These calculated values have been blurred a little, so none is exact.

We report the approximate HSE06 ΔE (substituting for Ge in Ge atomic layer 2, relative to the main interface site) for substitutional Ga on Ge or Si sites at the Si0.5Ge0.5/Ge(001) interface (1.55×10¹⁴/cm²) (remark: the alloy is an ordered stand-in) as 0.0 eV.
Based on approximate r²SCAN, the site energy for Ge-site substitution in the third atomic plane of Si0.25Ge0.75 (referenced to the main interfacial site) for the Ge/Si0.25Ge0.75(001) heterojunction with an interfacial Ge or Si atom replaced by N (1.59×10¹⁴/cm²) (remark: another sort of site lies lower; the alloy is an ordered stand-in) is estimated at 0.0 eV.
Within the approximate r²SCAN approximation, the substitutional impurity energy on the arsenic site in the bulk region of GaAs, referenced to the principal interface site for a substitutional Te impurity (As or P site) at the In0.5Ga0.5P/GaAs(001) interface (1.56×10¹⁴/cm²) takes the value 0.07 eV.
The predicted ΔE (substituting for Si in Si0.5Ge0.5 atomic layer 2, relative to the main interface site) for substitutional As on Ge or Si sites at the Si0.5Ge0.5/Ge(001) interface (1.55×10¹⁴/cm²) (remark: the alloy is an ordered stand-in), using approximate r²SCAN, is about 0.1 eV.
For P in place of Ge or Si at the interface of Si0.5Ge0.5 on Si(001) (1.69×10¹⁴ per cm²) (remark: the alloy is an ordered stand-in), approximate r²SCAN gives the site energy w.r.t. the main interface site (substitutional, bulk-like Si) as about 0.03 eV.
Checked the approximate HSE06 site energy w.r.t. the main interface site (substitutional, bulk-like Ge) for substitutional Mg on Ge or Si sites at the Ge/Si(110) interface (1.59×10¹⁴/cm²) and got about -0.1 eV.
Question: For the GaAs/Ge(110) heterojunction with B replacing an interfacial Ge atom (1.46×10¹⁴/cm²), what is the ΔE (substituting for Ge in Ge atomic layer 2, relative to the main interface site) in approximate r²SCAN? Answer: -0.02 eV.
For a substitutional Mg impurity (Al or Ga site) at the Al0.25Ga0.75N/GaN(0001) interface (2.85×10¹⁴/cm²), the substitutional impurity energy on the aluminum site in the bulk region of Al0.25Ga0.75N, referenced to the principal interface site expected from approximate r²SCAN is 0.1 eV.
As for lead substituted for germanium or silicon at the interface of Si0.75Ge0.25 grown on Si(001) (1.69×10¹⁴/cm²) (remark: the alloy is an ordered stand-in), the site energy w.r.t. the main interface site (substitutional, bulk-like Si) with approximate r²SCAN comes out at 0.04 eV.
In approximate HSE06, the ΔE vs. main interface site (Ga site, GaSb atomic layer 4) associated with scandium substituted for gallium at the interface of InAs grown on GaSb(001) (1.33×10¹⁴/cm²) is about 0.09 eV.
Within approximate r²SCAN, the site energy w.r.t. the main interface site (substitutional, bulk-like Si) for phosphorus substituted for germanium or silicon at the interface of Si0.5Ge0.5 grown on Si(110) (1.19×10¹⁴/cm²) (remark: the alloy is an ordered stand-in) comes to about 0.04 eV.
At the approximate r²SCAN level, the energy difference, bulk interstitial in Al0.5Ga0.5As minus principal interface site for F_i at the Al0.5Ga0.5As/GaAs(001) heterointerface (1.56×10¹⁴/cm²) is 0.08 eV.
For the energy at the substitutional site in the seventh Si atomic layer relative to the main interface site for the GaP/Si(001) heterojunction with As replacing an interfacial Si atom (1.69×10¹⁴/cm²), the approximate r²SCAN value is about 0.11 eV.
The E(Ga site, 7th GaAs atomic layer) − E(main interface site) that approximate r²SCAN assigns to a substitutional Si impurity (Ga or In site) at the In0.25Ga0.75As/GaAs(001) interface (1.56×10¹⁴/cm²) is about 0.0 eV.
The entry for a substitutional Bi impurity (As or P site) at the In0.5Ga0.5As/InP(001) interface (1.43×10¹⁴/cm²) records the approximate HSE06 impurity energy on the As sublattice in the first atomic plane of In0.5Ga0.5As, referenced to the principal interfacial site as -0.1 eV.
